According to ML-r2SCAN+rVV10, orthorhombic SiOI₂ (C222₁) (at 300 K) has a median phonon scattering time for heat-carrying modes of 3.46 ps.
According to ML-r2SCAN, orthorhombic Ca₅Se₄S (Immm) (at 300 K) has a median phonon scattering time for heat-carrying modes of 17.5 ps.
At the ML-r2SCAN+U level, RaCo3O6 (C2/m) (at 300 K) shows a median phonon scattering time for heat-carrying modes of 7.4 ps.
According to ML-r2SCAN, monoclinic In₂CuAgS₄ (P2₁) (at 300 K) has a median phonon scattering time for heat-carrying modes of 27.5 ps.
At the ML-r2SCAN+U level, monoclinic BaNiSe₂O₈ (C2/m) (at 300 K) shows a median phonon scattering time for heat-carrying modes of 1.76 ps.
At the ML-r2SCAN+U level, Sr6B8Ru2WO24 (P21) (at 300 K) shows a median phonon scattering time for heat-carrying modes of 8.1 ps.
According to ML-r2SCAN+U, tetragonal NiMgGeO₄ (P4₁22) (at 300 K) has a median phonon scattering time for heat-carrying modes of 40.7 ps.
At the ML-r2SCAN+rVV10 level, BaSSe (Cc) (at 300 K) shows a median phonon scattering time for heat-carrying modes of 8.0 ps.
According to ML-r2SCAN+rVV10, monoclinic SnGd₂GeS₇ (P2₁/m) (at 300 K) has a median phonon scattering time for heat-carrying modes of 10.4 ps.
At the ML-r2SCAN level, monoclinic AlGe₃N₅ (Cc) (at 300 K) shows a median phonon scattering time for heat-carrying modes of 72 ps.
At the ML-r2SCAN level, Zn2PH (Fd-3m) (at 300 K) shows a median phonon scattering time for heat-carrying modes of 7.5 ps.
According to ML-r2SCAN, cubic Ir₂SrSe₄ (Fd-3m) (at 300 K) has a median phonon scattering time for heat-carrying modes of 18.2 ps.
At the ML-r2SCAN level, rhombohedral BaSiAl₂O₆ (R-3) (at 300 K) shows a median phonon scattering time for heat-carrying modes of 4.2 ps.
At the ML-r2SCAN level, hexagonal AlBe₂O₂N (P6₃mc) (at 300 K) shows a median phonon scattering time for heat-carrying modes of 13.4 ps.
According to ML-r2SCAN, rhombohedral CaPdLa₂O₆ (R-3) (at 300 K) has a median phonon scattering time for heat-carrying modes of 0.95 ps.
At the ML-r2SCAN level, tetragonal KSrSeF (P4/nmm) (at 300 K) shows a median phonon scattering time for heat-carrying modes of 4.8 ps.